compound  symmetry  functional  cohesive energy [eV/atom]
P10H5SF3  P3  ML-r2SCAN+rVV10  3.4
CoRhBi3  Cmmm  ML-r2SCAN+rVV10  3.6
Au6Be6Cr7Hf3Zr9  Cm  ML-r²SCAN  4.7
CoPtV  I4mm  ML-r²SCAN  5.3
CuOTeV2  Cm  ML-r²SCAN  4.7
AlAu5Cu2  Pbam  ML-r²SCAN  3.7
AgNbO4  I4_1cd  ML-r²SCAN  5.0
CaTi2Ir3  P4/mmm  ML-r²SCAN  6.3
Bi2Si3Te  Cmcm  ML-r²SCAN  3.4
AlFeGa7La7Ni42  Cmmm  ML-r²SCAN  4.7
BaMn3Se4  Pbcm  ML-r²SCAN  4.0
Cu4CoPt15  P4/mmm  ML-r²SCAN  5.4
NiSc7  R-3m  ML-r2SCAN+rVV10  4.3
Ag4Cu6Pd15S30  C2/m  ML-r²SCAN  3.7
lithium arsenate (Li3AsO4)  I-43m  ML-r²SCAN  4.3
IrCu5Pb2  I4/mmm  ML-r²SCAN  3.9
CdGaSb3Sn  I-42d  ML-r2SCAN+rVV10  2.8
Cu2In2Mg  Pmmn  ML-r²SCAN  3.0
Au2Mn2O5Pb  C2/m  ML-r²SCAN  4.3
Bi6O21Ti4Zr2  Pmmn  ML-r²SCAN  5.6
CuLa2Pt3Si4  P-4m2  ML-r²SCAN  5.8
Hf3Se3Si2Tl  Pmm2  ML-r²SCAN  5.3
CaCd3Hf4O12  Pm  ML-r²SCAN  6.3
Ge2I11PdSnSr  P-1  ML-r2SCAN+rVV10  2.7
LaRh2Sb2  P4/nmm  ML-r2SCAN+rVV10  5.2
Ge3NiV12  Pmmm  ML-r²SCAN  4.8
Ra2SrOsO6  I4/m  ML-r²SCAN  5.4
Ruddlesden-Popper Co2O7Sr3  -  ML-r²SCAN  5.0
GaVSe  P4/nmm  ML-r²SCAN  3.8
Ba2In3SnPt6  P6/mmm  ML-r²SCAN  4.8
C2SnTh4Y  P-6m2  ML-r²SCAN  6.3
AuCa2La33  Pm-3m  ML-r²SCAN  3.8